Output of a DFT surrogate for possibly hypothetical materials (not calculations)

Calculations on In0.5Ga0.5P/In0.25Al0.5625Ga0.1875As, strained to Ge (110) with ML-HSE06 with spin–orbit coupling (remark: this method failed a lab check) yield a barrier height for electrons going from In0.5Ga0.5P to In0.25Al0.5625Ga0.1875As of 0.02 eV.
With ML-DFT-r2SCAN, we obtain for a (001)-oriented surface of monoclinic YSc3Se6 (space group C2/m) a surface energy σ of 0.57 J/m².
Calculations on tetragonal K5CoO2S (space group P4/mmm) with ML-r2SCAN+rVV10 yield an estimated band gap of 0.88 eV.
With ML-r2SCAN with HSE06 band edges, we obtain for interstitial O in Ba2MgCdB4O10 (space group P21/c) (in the growth that favours it most) (remark: further charges may be stable) a formation energy (E_F = E_g/2) of 1.78 eV.
Calculations on the (011) surface of Y2Au8B (space group Amm2) with ML-DFT-r2SCAN yield a surface energy σ of 0.96 J/m².
With ML-r2SCAN+rVV10, we obtain for trigonal Cs6V2Ga3Te6S6 (space group P31c) a modulus of rigidity of 7.1 GPa.
With ML-HSE06 with spin–orbit coupling, we obtain for GaAs0.625Sb0.375/InSb, strained to InAs (110) (remark: this method failed a lab check) a barrier height for holes going from GaAs0.625Sb0.375 to InSb of -0.52 eV.
Calculations on a (100)-oriented surface of orthorhombic Sr3Hf4Sn4 (space group Immm) with ML-DFT-r2SCAN yield a surface energy σ of 0.96 J/m².
With ML-r2SCAN+rVV10, we obtain for Cs6Cd5SnSb4 (space group I-4) a static k value of 15.1.
Calculations on a WC-type MoP(0001) contact on rhombohedral Bi2Te3(0001) with ML-r2SCAN+rVV10 with HSE06 band edges (remark: this method failed a lab check) yield an n-type Schottky barrier height of -0.67 eV.
With ML-DFT-r2SCAN, we obtain for a (110)-oriented surface of tetragonal Y2CdGe2 (space group P4/mbm) a workfunction of 3.67 eV.
Calculations on amorphous Sb17Ge19Se31S33 with ML-DFT-r2SCAN (remark: a learned potential made the glass) yield a static dielectric constant of 11.2.
Calculations on Rb3AsI (space group C2/m) with ML-r2SCAN+rVV10 yield an estimated band gap of 0.40 eV.
With ML-DFT-r2SCAN, we obtain for the Zr2Rh/ZnO(000-1) interface an interfacial energy per unit area (γ_int) of -5.47 J/m².
With ML-DFT-r2SCAN, we obtain for a (10-11)-oriented surface of trigonal Nb14Ge6Mo2WC3 (space group P31m) a workfunction of 3.82 eV.
With ML-r2SCAN+rVV10, we obtain for I4/mmm ZrH2(101) on P42/mnm MgF2(100) (remark: this method failed a lab check) a separation work of 0.66 J/m².
Calculations on amorphous Ge74Al26 oxynitride with 23% N with ML-DFT-r2SCAN (remark: a learned potential made the glass) yield an estimated band gap including tail states of 2.87 eV.
With ML-r2SCAN+rVV10, we obtain for cubic Ir(110) on a trigonal HfS2(0001) substrate (remark: this method failed a lab check) a separation work of 1.60 J/m².
Calculations on a (112)-oriented surface of tetragonal Hf15Ti5Si9Ge3 (space group I41/acd) with ML-DFT-r2SCAN yield a workfunction of 3.73 eV.
Calculations on rock-salt KH(110) on a tetragonal Cu2HgSiTe4(001) substrate with ML-r2SCAN+rVV10 (remark: this method failed a lab check) yield a separation work of 0.74 J/m².
With ML-DFT-r2SCAN, we obtain for a (100)-oriented surface of orthorhombic TbSiZn (space group Pnma) a surface energy σ of 1.52 J/m².
Calculations on a (010)-oriented surface of orthorhombic Na4Ca3In4 (space group Immm) with an ML model of the study of adsorption in HSE06 (starting from r2SCAN's structures) yield a CO adsorption energy (HSE06) of -0.69 eV.
Calculations on cubic Rb2LiAmI6 (space group Fm-3m) with ML-DFT-HSE06 yield an estimated band gap of 1.40 eV.
Calculations on the NiSc/amorphous HfO2 interface with ML-DFT-r2SCAN (remark: a learned potential made the glass; this method failed a lab check) yield a Φ_m,eff of 3.41 eV.
With ML-r2SCAN+rVV10 with HSE06 band edges, we obtain for the orthorhombic LaAsTe(100)/cubic Rb2TeCl6(111) heterojunction a barrier height for holes going from LaAsTe to Rb2TeCl6 of 2.64 eV.
With ML-DFT-r2SCAN, we obtain for the TaMoN/Si(111) interface, with interfacial C an interfacial energy per unit area (γ_int) of 0.49 J/m².
Calculations on the (112) surface of Ca6Ta5P9C2N6 (space group P-1) (from the bulk band edges) with ML-DFT-HSE06 yield an ionization potential of 4.53 eV.
Calculations on a (11-21)-oriented surface of hexagonal Au2As (space group P-62m) with ML-RPBE yield a C adsorption energy (RPBE) of 3.76 eV.
Calculations on rhombohedral SnSiF6 (space group R3) with ML-DFT-r2SCAN yield a static k value of 15.9.
With ML-DFT-HSE06, we obtain for monoclinic WTa2Te4 (space group Cm) an estimated band gap of 0.00 eV.
Calculations on Sr0.5Ca0.5SnO3/Sr0.5Pb0.5ZrO3 on LaAl0.75Y0.25O3(001) with an ML model of a dielectric-dependent hybrid with spin–orbit coupling (remark: this method failed a lab check) yield a barrier height for electrons going from Sr0.5Ca0.5SnO3 to Sr0.5Pb0.5ZrO3 of 0.76 eV.
With ML-r2SCAN on a learned potential's paths, we obtain for Pd_i diffusion in cubic PdO (palladium oxide) (space group Fm-3m) (ion charge: 2, path: the easiest) an E_m of 0.46 eV.